Estimates, from a fitted model

# ML-estimated unit-cell parameter a [ångströms]; ML-estimated thermal conductivity λ [W/(m K)]; ML-estimated melting point T_m [K]; ML-estimated atomic volume [Å³]; ML-estimated isotropic shear modulus [gigapascals]
Ca₃Cd₂Br₂O₄ (I4/mmm), 3.921, 2.5, 1532, 17.46, 31.9
Rb₂MoCl₆ (rubidium molybdenum chloride) (Fm3̄m), 9.84, 1.0, 811, 27.5, 7.3
Gd-Ni-Mo compound GdNi₇Mo (P6₃/mmc), 5.132, 19, 1659, 13.20, 73
FeB₆ (iron boride) (Pm3̄m), 4.150, 31, 1942, 7.13, 190
YCuSb₂ (yttrium copper antimonide) (P4/nmm), 4.249, 23, 1389, 22.5, 26.8
KCoH3C6O6 (P312), 8.70, 2.1, 677, 12.78, 12.2
Fe₂Ba₁₀ClF₂₅ (Fd3̄m), 9.17, 1.7, 1298, 17.64, 23.1
Fe₂YbSiGe (I4/mmm), 4.120, 7.2, 1558, 15.44, 56